Compound & Symmetry & System & Method & E$_{f}$ (close antisite pair) [eV] \\
\hline
AgLi$_{3}$S$_{2}$ & Fddd & Li_S + S_Li antisite pair, charge: 0 & ML-r2SCAN+rVV10 & 4.4 \\
LaSb & Fm-3m & Sb and La on each other's sites, charge: 0 & ML-r2SCAN+rVV10 & 7.5 \\
LaAl2Ni2B2Se3 & P-6m2 & B and Ni on each other's sites, charge: 0 & ML-r²SCAN & 2.2 \\
NbOsTe$_{4}$ & Pmn2$_{1}$ & Nb_Os + Os_Nb antisite pair, charge: 0 & ML-r²SCAN & 0.4 \\